Machine-learning estimates, not calculations

When Fm-3m Pt(111) on P63/mmc Ta4AlC3(0001) is calculated with estimated r2SCAN+rVV10, the interface separation energy is 5.9 J/m².

When Sc(0001) on HfN(001) (rock salt structure) is calculated with estimated r2SCAN+rVV10 (remark: this method has passed no lab check, and failed one on pairs that react), the work of interfacial separation per unit area is 2.8 J/m².

When Cmce Ga(111) on P4/mmm TiAl(001) is calculated with estimated r2SCAN+rVV10, the interface separation energy is 4.3 J/m².

When a NiSi2(111)/TbNiSb(100) stack is calculated with estimated r2SCAN+rVV10 (remark: this method failed a lab check: work of separation), the interface separation energy is 2 J/m².

When a TiTe2(0001)/BaMg2Bi2(0001) stack is calculated with estimated r2SCAN+rVV10 (remark: this method failed a lab check: work of separation), the interface separation energy is 0.4 J/m².

When a Ti2AlC(0001)/MnO2(101) stack is calculated with estimated r2SCAN+rVV10 (remark: this method failed a lab check: work of separation), the interface separation energy is 6.1 J/m².

We ran estimated r2SCAN+rVV10 on Ca(001) on B-ended YB2(0001) (aluminium diboride structure) (remark: this method has passed no lab check, and failed one on pairs that react) and found that its work of interfacial separation per unit area is 3.7 J/m².

We ran estimated r2SCAN+rVV10 on a V5Si3(100)/Sr2Nb5O9(001) stack and found that its interface separation energy is 2.3 J/m².

We ran estimated r2SCAN+rVV10 on a Re(0001)/Ti9Se2(010) stack and found that its interface separation energy is 3.2 J/m².

When P-31m PbSb2O6(10-11) on Cmc21 Cs2Se3(110) is calculated with estimated r2SCAN+rVV10, the interface separation energy is 0.6 J/m².

We ran estimated r2SCAN+rVV10 on a SrNb4O6(001)/PaAs(100) stack and found that its interface separation energy is 2.2 J/m².

We ran estimated r2SCAN+rVV10 on a CoPt(100)/Ni2Si(001) stack and found that its interface separation energy is 4.1 J/m².